formula & theory & remark & V_t shift [V] \\
\hline
amorphous SiO2/HfO2 stack with an oxide layer whose cations are 75% titanium and 25% yttrium & ML-r2SCAN & a learned potential made the glass; this method failed a lab check; the HfO2 is largely crystalline & -0.119 \\
amorphous SiO2/HfO2 stack with an oxide layer whose cations are 50% polonium and 50% yttrium & ML-r2SCAN & a learned potential made the glass; this method failed a lab check; the HfO2 is largely crystalline & -0.736 \\
amorphous SiO2/HfO2 stack with an oxide layer whose cations are 50% boron and 50% scandium & ML-r2SCAN & a learned potential made the glass; this method failed a lab check; the HfO2 is largely crystalline & -0.173 \\
amorphous SiO2/HfO2 stack with an oxide layer whose cations are 50% radium and 50% zirconium & ML-r2SCAN & a learned potential made the glass; this method failed a lab check; the HfO2 is largely crystalline & -0.739 \\
amorphous SiO2/HfO2 with an oxide layer of 50% Dy and 50% W & ML-r2SCAN & a learned potential made the glass; this method failed a lab check; the HfO2 is largely crystalline & -0.214 \\
amorphous SiO2/HfO2 stack with an oxide layer whose cations are 75% thorium and 25% technetium & ML-r2SCAN & a learned potential made the glass; this method failed a lab check; the HfO2 is largely crystalline & -0.348 \\
amorphous SiO2/HfO2 with an oxide layer of 50% Ag and 50% Cs, at 3.6×10¹⁴ cations/cm² & ML-r2SCAN & a learned potential made the glass; this method failed a lab check; the HfO2 is largely crystalline & -1.658 \\
amorphous SiO2/HfO2 with an oxide layer of 75% Ca and 25% Ga & ML-r2SCAN & a learned potential made the glass; this method failed a lab check; the HfO2 is largely crystalline & -0.661 \\
amorphous SiO2/HfO2 with an oxide layer of 75% Ce and 25% Dy & ML-r2SCAN & a learned potential made the glass; this method failed a lab check; the HfO2 is largely crystalline & -0.458 \\
amorphous SiO2/HfO2 with an oxide layer of 50% Be and 50% Nb & ML-r2SCAN & a learned potential made the glass; this method failed a lab check; the HfO2 is largely crystalline & -0.029 \\
amorphous SiO2/HfO2 with an oxide layer of 50% Th and 50% Mg & ML-r2SCAN & a learned potential made the glass; this method failed a lab check; the HfO2 is largely crystalline & -0.357 \\
amorphous SiO2/HfO2 with an oxide layer of 75% Zr and 25% Ra & ML-r2SCAN & a learned potential made the glass; this method failed a lab check; the HfO2 is largely crystalline & -0.493 \\
a-SiO2/strontium oxide/a-HfO2 heterostructure & ML-r2SCAN & a learned potential made the glass; this method failed a lab check; the HfO2 is largely crystalline & -1.148 \\
amorphous SiO2/HfO2 with an oxide layer of 75% Ti and 25% Te & ML-r2SCAN & a learned potential made the glass; this method failed a lab check; the HfO2 is largely crystalline & -0.370 \\
amorphous SiO2/HfO2 stack with an oxide layer whose cations are 50% cerium and 50% phosphorus & ML-r2SCAN & a learned potential made the glass; this method failed a lab check; the HfO2 is largely crystalline & -0.584 \\